Sr10SnIr6O30 (P21/c), (10-2) surface by ML-r2SCAN -> adsorption energy of H$_{2}$O calculated with the r²SCAN functional -1.01 eV
amorphous As$_{19}$Ga$_{17}$Se$_{31}$Zr$_{33}$ by ML-r²SCAN+rVV10 (remark: a learned potential made the glass) -> mass density ρ$_{m}$ 5.68 g/cm3
WIr3 on InAs(001) by ML-r2SCAN -> energy per unit interface area 1.39 J m-2
Ta-Mo-Pt compound Ta$_{2}$MoPt (P4/mmm) by ML-r2SCAN -> ρ(300 K) 27.8 μΩ-cm
HfB2 on Ge(110) by ML-r²SCAN with HSE06 band edges (remark: this method failed a lab check) -> n-type barrier height 0.46 eV
amorphous Si74Y21B5 oxide by ML-r²SCAN with HSE06's shift (remark: a learned potential made the glass; this method failed a lab check) -> estimated Tauc gap 6.66 eV
NaTa0.25Nb0.75O3/PbZrO3 on SrTiO3(001) by an ML model of a dielectric-dependent hybrid with spin–orbit coupling (remark: this method failed a lab check) -> valence band offset ΔE$_{v}$ (positive if lower in PbZrO$_{3}$) -1.01 eV
Cu-Pd-Al compound Cu$_{2}$Pd$_{2}$Al$_{3}$ (C2/m) by ML-r2SCAN -> intraband plasma frequency 6.51 eV
NaScTiO4 (Pmc21) by ML-r²SCAN+rVV10 (remark: without LO-TO splitting) -> highest-frequency Γ mode without LO–TO splitting 783 cm-1
PdSrBN (P4/nmm), strontium vacancy diffusion, path: the easiest by ML-r²SCAN on a learned potential's paths -> migration energy 1.45 eV
In$_{x}$Ga$_{1-x}$P (x = 0.5)–In$_{0.0625}$Ga$_{0.9375}$As$_{0.625}$Sb$_{0.375}$ heterointerface, coherently strained to (110)-oriented Ge by ML-HSE06 with spin–orbit coupling (remark: this method failed a lab check) -> conduction band offset ΔE$_{c}$ (positive if lower in In$_{0.5}$Ga$_{0.5}$P) -0.15 eV
monolayer PtS2 on Cu(100) by ML-r²SCAN+rVV10 -> work of separation without relaxation 1.40 J m-2
BP3N6 (P1) by ML-r²SCAN+rVV10 -> average lattice thermal conductivity κ$_{L}$ at room temperature without isotope scattering (Boltzmann transport equation, r2SCAN) 71 W/m-K
Mn$_{8}$Zr$_{16}$O$_{33}$ (manganese zirconium oxide) (P1) by ML-r²SCAN+U -> bulk modulus K 166 GPa
tetragonal SnO$_{2}$(100) deposited on hexagonal CuI(10-10) by ML-r²SCAN+rVV10 with HSE06 band edges -> valence band offset ΔE$_{v}$ (positive if lower in CuI) -2.84 eV
SrCa$_{4}$S$_{5}$ (strontium calcium sulfide) (C2/m), vacancy on the sulfur sublattice, Δμ at the growth limit of lowest defect ΔH$_{f}$ by ML-r²SCAN with HSE06 band edges (remark: further charges may be stable) -> formation energy for E$_{F}$ in the middle of the band gap -0.68 eV